Estimates for ideal, clean interfaces

compound; functional; remark; work of separation [J/m²]
cubic LaMg₂ (100)/orthorhombic KO (110); estimated r2SCAN+rVV10; this method failed a lab check: work of separation; 1.55
I-42m Cu2CdSiTe4(001) on Fm-3m Cs2GeF6(110); estimated r2SCAN+rVV10; -; 0.19
tetragonal Hf₂Ge (101)/cubic Fe (110); estimated r2SCAN+rVV10; -; 3.41
pyrochlore La₂Zr₂O₇ (110)/orthorhombic Bi₂S₃ (100); estimated r2SCAN+rVV10; -; 0.61
Fm-3m YSe(100) on Pm-3m SrTiO3(100); estimated r2SCAN+rVV10; this method failed a lab check: work of separation; 2.53
Ca (001)/NaF (001) interface; estimated r2SCAN+rVV10; this method failed a lab check: a work of adhesion's change between two substrates; 0.37
CsCl-type ThTe (100)/rhombohedral Ni₃C (112̄3); estimated r2SCAN+rVV10; -; 4.69
cubic MgAg (100)/cubic GeTe (100); estimated r2SCAN+rVV10; this method failed a lab check: work of separation; 1.12